ML-HSE06 predicts that amorphous Ga–Te–S (9 at.% Ga, 33 at.% Te and 58 at.% S) (remark: a learned potential made the glass) has an estimated band gap E_g excluding band-tail states of 1.57 eV.

ML-HSE06 predicts that amorphous silicon titanium oxide (Ti/(Si+Ti) = 0.3) (remark: a learned potential made the glass) has an estimated band gap including tail states of 4.84 eV.

ML-HSE06 predicts that amorphous Sb–Se–S (22 at.% Sb, 21 at.% Se and 57 at.% S) (remark: a learned potential made the glass) has an estimated band gap E_g excluding band-tail states of 1.82 eV.

ML-HSE06 predicts that amorphous Ga–Ge–As–Se–S (12 at.% Ga, 4 at.% Ge, 29 at.% As, 28 at.% Se and 27 at.% S) (remark: a learned potential made the glass) has an estimated band gap E_g excluding band-tail states of 2.22 eV.

ML-r2SCAN+D3 predicts that amorphous Ga–Si–S (6 at.% Ga, 16 at.% Si and 78 at.% S) (remark: a learned potential made the glass) has an estimated band gap E_g excluding band-tail states of 2.34 eV.

ML-HSE06 gives amorphous Mg54As46 oxynitride with 7% N (remark: a learned potential made the glass) an estimated band gap including tail states of 4.21 eV.

ML-HSE06 predicts that amorphous Sb9Se91 (remark: a learned potential made the glass) has an estimated band gap E_g excluding band-tail states of 1.90 eV.

ML-r2SCAN+D3 gives amorphous Se–S (48 at.% Se and 52 at.% S) (remark: a learned potential made the glass) an estimated band gap E_g excluding band-tail states of 2.01 eV.